Learned estimates of DFT results (not simulated directly).

[ML-r²SCAN+rVV10] Y2GeS in R-3m, No. 166: shear modulus = 50 GPa
[ML-r²SCAN+rVV10 with HSE06 band edges] Mn3Ga(001) [I4/mmm] contact on Ag2ZnSiS4(010) [Pc] (remark: this method failed a lab check): electron barrier = 1.15 eV
[ML-DFT (r2SCAN)] La3Th2Pd3 in P-62m, (10-10) surface: surface energy = 0.96 J/m2
[ML-DFT (r2SCAN)] amorphous BAlSiOxNy (B:Al:Si = 65:27:8, O:N = 51:49) (remark: a learned potential made the glass): static dielectric constant = 6.01
[ML-r²SCAN with HSE06's shift] amorphous In8Se82Sn10 (remark: a learned potential made the glass; this method failed a lab check): estimated Tauc gap = 1.22 eV
[ML-r²SCAN+rVV10 with HSE06 band edges] ML PbI2 on a Pb(110) electrode (remark: this method failed a lab check): electron barrier = -0.28 eV
[ML-DFT (r2SCAN)] Ag4Cd3Pd in P4/mmm, No. 123: bulk modulus = 99 GPa
[ML-r²SCAN+rVV10] C20H20MnN6O10 in P-1, No. 2: mean electron effective mass = 5.7 m_e